Machine-learning estimates, not calculations

α-Al2O3, one F atom in place of a host O atom with an extra N atom between lattice sites as its nearest neighbour | surrogate HSE06 | binding energy evaluated at the valence band's top -0.84 eV
polar orthorhombic HfO2, vacancy of Hf next to interstitial Mn | ML-estimated HSE06 (remark: shallow levels aren't counted) | ε(-2/-3) measured down from the conduction band edge 2.03 eV
SiC (space group F-43m), Mg migration by the vacancy mechanism, 3C, on Si's site, paired with a vacancy of Si, charge +2 | surrogate HSE06 | diffusion barrier 5.66 eV
monoclinic Ga2O3, one C atom in place of a host O atom and the Ge_Ga substitutional defect on neighbouring sites | ML-HSE06 | binding energy of the -1 complex 1.61 eV
zinc-blende InP (space group F-43m), complex of an O_P substitution and a Na atom at an interstitial site | ML-predicted HSE06 (remark: shallow levels aren't counted) | +2/+1 thermodynamic level (from VBM) 0.76 eV
wurtzite ZnO (space group P63mc), single Hf atom replacing Zn in the first coordination shell of substitutional Cu on the Zn site | surrogate HSE06 | energy gain upon Cu_Zn(0) + Hf_Zn(+2) + e⁻ → Cu_Zn–Hf_Zn(+1) 0.81 eV
rutile TiO2, Ga_Ti-Hf_Ti pair | ML-estimated HSE06 | binding energy with pair and constituents neutral 0.01 eV
β-Si3N4 (space group P63/m), iron substituting for silicon next to substitutional sulfur on the nitrogen sublattice | surrogate HSE06 (remark: shallow levels aren't counted) | E(0/-1) − E_VBM 2.94 eV
HfZrO4 (space group Pc), C on O's site next to Na on Hf's site, an ordered alloy | surrogate HSE06 (remark: shallow levels aren't counted) | E(+1/-1) − E_VBM 3.56 eV
monoclinic ZrO2, Cd_Zr–V_Zr pair, q = -6 | estimated r2SCAN | activation energy for migration 2.17 eV
quartz (SiO2) (space group P3221), interstitial Cu next to interstitial Cu | ML-predicted HSE06 (remark: shallow levels aren't counted) | charge transition level (+3/+2) below the conduction band minimum 6.88 eV
wurtzite AlN, Hf on Al moving with a neighbouring V_Al carrying total charge -2 | ML-estimated HSE06 | migration barrier 2.8 eV
alpha-quartz GeO2 (space group P3121), As in place of one O atom paired with a Hf_Ge substitution | estimated HSE06 | complex binding energy, As_O(+3) + Hf_Ge(0) → As_O–Hf_Ge(+3) 1.17 eV
zinc-blende GaP, interstitially diffusing O carrying total charge -2 | ML-HSE06 | migration barrier 1.81 eV
tetragonal SrTiO3, Mg in place of one Ti atom next to an extra, interstitial N atom | surrogate HSE06 | energy lowering upon pairing, Mg_Ti(0) + N_i(+3) → Mg_Ti–N_i(+3) 0.77 eV
diamond, complex of the V_C defect and substitutional Ge on the C site at nearest-neighbour separation | surrogate HSE06 | charge-conserving binding energy for Ge_C(0) + v_C(0) → Ge_C–v_C(0) 6.32 eV